Neither calculated nor measured, every value below is a machine-learned model's estimate of what the named method would find. Some random noise has been added.

For the work of separation (relaxed, with the impurity staying on whichever surface gives the lower energy) for the W(110)/ZrC(001) stack with 13.6 zirconium atoms per square nanometre between the layers (remark: not checked against measurements), the ML-r2SCAN meta-GGA value is about 2.5 J/m².
Checked the ML-r2SCAN meta-GGA interface segregation energy for a single carbon atom replacing Ge at the interface of C₄₉-TiSi₂ (C49) on Ge(100) (remark: an idealized interface) and got -0.9 eV.
For an interstitial boron atom at the boundary between Ge(100) and a film of Hf₂Cu (remark: an idealized interface), we find the ML-r2SCAN meta-GGA interface segregation energy (referenced to the dopant inside the semiconductor, negative if the best interface site attracts it) to be -2.93 eV.
Question: For the LaNi₃/Si(111) heterointerface hosting cobalt at an interstitial site (remark: an idealized interface), what is the bulk-to-interface segregation energy in ML-r2SCAN meta-GGA? Answer: -1.8 eV.
The ML-HSE06 hybrid DFT result for the E$_{b}$ for neutral pair from neutral constituents (positive if bound) of a H$_{i}$-F$_{i}$ pair in antiferrodistortive SrTiO$_{3}$ is 3.37 eV.
For an interstitial chlorine atom at the junction of TaC and Si(100) (remark: an idealized interface), ML-r2SCAN meta-GGA gives the segregation energy (minimum dopant energy over interface sites minus its energy within the semiconductor) as -3.69 eV.
Going by ML-r2SCAN meta-GGA, the relaxed work of separation (impurity left on the energetically preferred surface) for the TiN(001)/ε-TaN-type TaN(101̄1) boundary decorated with 7.2e14 chlorine atoms per square centimetre (remark: not checked against measurements) should be 0.24 J/m².
Density functional theory with ML-HSE06 hybrid DFT puts the pairing energy for neutral defects (isolated defects minus complex) for cobalt in an interstitial position next to zinc at the boron position in h-BN at about 5.0 eV.
The short answer is that the ML-r2SCAN meta-GGA segregation energy (negative when the best interface site is more stable than a site inside the semiconductor) for Rh (fcc) on Si(111) with one sodium atom in an interstitial position at the interface (remark: an idealized interface) is about -2.2 eV.
